Estimates, from a fitted model

For each compound: ML-estimated highest phonon frequency [cm⁻¹]; ML-estimated tensile modulus [GPa]; ML-estimated thermal conductivity [W m⁻¹ K⁻¹]
Ba₂EuTaO₆ is 760 174 3.05
CaSi₂(FeO₄)₂ is 1000 137 4.00
PH4F is 2600 12.6 2.84
Dy₀.₉₈Lu₀.₀₂H₃Se₃ is 2100 37.2 1.36
Ca₂CePtO₆ is 680 159 3.38
NaB₆O₆ is 1600 79 6.0
Si₀.₈Rh₀.₂ is 450 207 12.0
TlVCdP2S7 is 610 38.3 0.91